Surrogate-model predictions

At the ML-predicted HSE06 level, Be on the Sc site next to Sn substituting for Sc in bixbyite Sc2O3 shows a E_B (neutral) of 4.24 eV.
At the ML-estimated HSE06 level, the nearest-neighbour pair of Ba substituting for Ga and interstitial H in alpha-GaN shows a binding energy when E_F lies at mid-gap of 1.51 eV.
According to ML-predicted HSE06, the nearest-neighbour configuration of an interstitial Ni atom and Cu at an interstitial site in diamond cubic Si (space group Fd-3m) has a binding energy (positive if they attract) (Cu_i(0) + Ni_i(0) → Cu_i–Ni_i(0)) of 0.18 eV.
According to ML-predicted HSE06, a nearest-neighbor pair of a nickel atom at an interstitial site and a beryllium atom occupying a gallium site in cubic GaAs has a charge-neutral pair binding energy of 0.76 eV.